K diffusing interstitially in K2MgTe2 (Ibam) (ion charge: 2, path: the easiest) was studied in ML-r2SCAN on a learned potential's paths, where its E_m equals 0.16 eV.
A (131) slab of W5C2 (C2/m) was studied in ML-r2SCAN, where its surface energy σ equals 2.56 J/m^2.
WRh3 on top of AlN(0001) was studied in ML-r2SCAN, where its interfacial energy γ equals 2.36 J/m^2.
S0.38As0.3Zn0.19Te0.13 glass was studied in ML-r2SCAN+rVV10 (remark: a learned potential made the glass), where its E equals 26.7 GPa.
Cs2ScYTe4 (P2/m) was studied in ML-r2SCAN+rVV10, where its CBM effective mass equals 0.59 m_0.
The (11-22) surface of MgTa2As3 (P63/mcm) was studied in ML-r2SCAN, where its WF equals 4.30 eV.
Y2MgTa3InSi5 (Pnma) was studied in ML-r2SCAN, where its resistivity ρ at 300 K equals 59 μΩ cm.
Within ML-LDA, PrRuGe3 (I4mm) is found to have a modulus of rigidity (G) of 54 GPa.
Within ML-r2SCAN+rVV10 with HSE06 band edges, P4/nmm WO3(001) on Pnma SrZrO3(010), fit 2 is found to have a ΔE_v (WO3 relative to SrZrO3) of -1.26 eV.
amorphous Sn56Si30Ga14 oxide was studied in ML-r2SCAN+rVV10 (remark: a learned potential made the glass), where its per-atom formation energy equals -2.09 eV per atom.
Within ML-r2SCAN, ordered Ba0.75Ca0.25Si (Pmm2) is found to have a compression modulus of 37.9 GPa.
La3In on top of O-terminated diamond(001) was studied in ML-r2SCAN, where its interfacial energy γ equals -6.10 J/m^2.